Machine-learning estimates for real and hypothetical materials (not calculations)

Q: What does ML-r²SCAN give for a neutral N vacancy in CaLaNiN2 (Pnma) (N-rich)?
A: The defect formation energy is 2.06 eV.

Task: estimate the ML-r²SCAN result for a neutral Mn vacancy (V_Mn) in Ca3Mn2 (R-3) (manganese chemical potential at its upper limit).
Answer: defect formation energy 0.57 eV

Q: What does ML-r²SCAN give for a neutral N vacancy (V_N) in HfNb7Al4N12 (P2/m) (nitrogen chemical potential at its upper limit)?
A: The defect formation energy is 2.58 eV.

Task: estimate the ML-r²SCAN result for a neutral S vacancy in Zr2PS (P63/mmc) (S-rich).
Answer: defect formation energy 4.08 eV

Q: What does ML-r²SCAN give for a neutral Ga vacancy (V_Ga) in Lu3Ga5O12 garnet (gallium chemical potential at its upper limit)?
A: The defect formation energy is 8.87 eV.

Task: estimate the ML-r2SCAN+rVV10 result for a neutral S vacancy in SnGeS2 (R3m) (S-rich).
Answer: defect formation energy 2.05 eV

Task: estimate the ML-r²SCAN result for a neutral Mg vacancy (V_Mg) in Ru9Zn7Mg8 (Fm-3m) (magnesium chemical potential at its upper limit).
Answer: defect formation energy 1.66 eV

Q: What does ML-r2SCAN+U give for a neutral O vacancy (V_O) in BaTl2As2P2O12 (I-4) (oxygen chemical potential at its upper limit)?
A: The defect formation energy is 1.86 eV.

Task: estimate the ML-r2SCAN+rVV10 result for a neutral Mg vacancy in LiMgAlS3 (Cc) (Mg-rich).
Answer: defect formation energy 6.30 eV

Q: What does ML-r²SCAN give for a neutral vanadium vacancy (Vac_V) in NbVO5 (P2_1/c) (vanadium chemical potential at its upper limit)?
A: The defect formation energy is 12.29 eV.

Task: estimate the ML-r²SCAN result for a neutral Al vacancy (V_Al) in Fe2Pd3Al6 (Pmmn) (aluminum chemical potential at its upper limit).
Answer: defect formation energy 1.71 eV

Task: estimate the ML-r2SCAN+D4 result for a neutral Te vacancy in Cu3MgTe4 (P-43m) (Te-rich).
Answer: defect formation energy 1.69 eV

Task: estimate the ML-r2SCAN+rVV10 result for a neutral Se vacancy (V_Se) in Cs9SmSe6 (I4/m) (selenium chemical potential at its upper limit).
Answer: defect formation energy 4.46 eV

Task: estimate the ML-r2SCAN+rVV10 result for a neutral I vacancy (V_I) in ZrSnI6 (P-31c) (iodine chemical potential at its upper limit).
Answer: defect formation energy 2.40 eV

Task: estimate the ML-r²SCAN result for a neutral O vacancy in RbNb7O9 (P4/mmm) (O-rich).
Answer: defect formation energy 5.34 eV

Q: What does ML-r²SCAN give for a neutral Mg vacancy (V_Mg) in Li3Mg2Si5 (P4/mmm) (magnesium chemical potential at its upper limit)?
A: The defect formation energy is 0.76 eV.

Task: estimate the ML-r2SCAN+rVV10 result for a neutral Al vacancy (V_Al) in Al2SbAs (I-42d) (aluminum chemical potential at its upper limit).
Answer: defect formation energy 3.66 eV

Q: What does ML-r²SCAN give for a neutral O vacancy in Rb2Ca2UO6 (C2/m) (O-rich)?
A: The defect formation energy is 5.14 eV.

Q: What does ML-r²SCAN give for a neutral Ba vacancy (V_Ba) in BaPdGa6 (P4/mmm) (barium chemical potential at its upper limit)?
A: The defect formation energy is 3.58 eV.

Task: estimate the ML-r²SCAN result for a neutral Au vacancy (V_Au) in HfZr2Au (P4mm) (gold chemical potential at its upper limit).
Answer: defect formation energy 2.16 eV

Q: What does ML-r²SCAN give for a neutral Bi vacancy (V_Bi) in BiMgTeO6 (P-31c) (bismuth chemical potential at its upper limit)?
A: The defect formation energy is 6.42 eV.

Q: What does ML-r²SCAN give for a neutral F vacancy (V_F) in Si6FSn2 (C2/c) (fluorine chemical potential at its upper limit)?
A: The defect formation energy is 4.03 eV.

Task: estimate the ML-r²SCAN result for a neutral N vacancy (V_N) in AuGeN (Pca2_1) (nitrogen chemical potential at its upper limit).
Answer: defect formation energy 1.87 eV

Q: What does ML-r²SCAN give for a neutral Mo vacancy (V_Mo) in MgMo3O10 (P2_1/c) (molybdenum chemical potential at its upper limit)?
A: The defect formation energy is 11.27 eV.